Every entry in this file is a machine-learned estimate of what the listed functional would return, not a calculated or measured result. Some random noise has been added.

Based on surrogate r2SCAN+rVV10, the relaxed separation energy per unit area for the Ni(111)/HfSiO4(100) (zircon structure) junction incorporating Cl at an areal density of 8.9 nm^-2 (remark: this method failed a lab check: a work of adhesion's change between two substrates) is estimated at 0.5 J/m2.
With the surrogate r2SCAN functional, the dopant segregation energy (best interface site relative to the semiconductor interior, negative if the interface is preferred) for one Zn atom in an interstitial position sitting between the Al (fcc) film and the Si(111) surface (remark: an idealized interface) works out to about -2.5 eV.
For HfO2(-111) (baddeleyite structure) coated with Cr(110), with 5.7 atoms/nm² of S at the boundary (remark: this method failed a lab check: a work of adhesion's change between two substrates), surrogate r2SCAN+rVV10 gives the relaxed work of adhesion as about 0.8 J/m2.
The pair binding strength (energy by which the neutral pair lies below its separate neutral constituents) for the first-neighbour pair formed by the Ta_i defect and W occupying one Ge site in germanium, according to surrogate HSE06, is about 2.46 eV.
The table lists the surrogate HSE06 stepwise interstitial binding energy for the vacancy-centred In3V cluster in Si after capturing one N atom in an interstitial position (remark: all defects neutral) as 3.3 eV.
For the binding energy for the nearest-neighbour configuration of one Ni atom in an interstitial position and C at a site normally held by Se in zinc-blende ZnSe (remark: all defects neutral), the surrogate HSE06 value is 3.2 eV.
Using surrogate HSE06, we find that the interstitial detachment energy (cost of moving the added interstitial far from the cluster, all species neutral) for the Cr_i defect attached to a cluster of three In substituted next to a vacancy in germanium is 2.2 eV.
Using surrogate HSE06, we find that the pair binding energy (energy of the isolated neutral defects minus that of the neutral pair) for the O vacancy and one Bi atom in place of a host Cu atom in adjacent positions in the Cu2O (Pn-3m) lattice is 1.7 eV.
In the case of the W interstitial and the Cu interstitial in adjacent positions in the SiGe lattice, the pair stabilization energy (energy saved by combining two neutral defects into a neutral complex) from surrogate HSE06 is 0.4 eV.
The entry for TiN(001) on VB(101) (CrB structure) with N at 10.4 atoms per nm² trapped beneath the film (remark: not checked against measurements) records the surrogate r2SCAN impurity-modified work of separation as about 1.3 J/m2.
Result for a film of Au(111) on C49-type TiSi2(001) with 5.1 atoms of P per square nanometre at the interface (remark: this method has passed no lab check, and failed one on pairs that react), surrogate r2SCAN+rVV10 level, work of adhesion (energy per area to part the interface into relaxed surfaces, leaving the impurity where the energy is lower): 1.4 J/m².
